Surrogate-model predictions

When Fe substituting for Hf next to Lu at a Hf site in polar orthorhombic HfO2 is calculated with surrogate HSE06, the defect-pair binding energy for Fe_Hf(+1) + Lu_Hf(0) → Fe_Hf–Lu_Hf(+1) is 0.36 eV.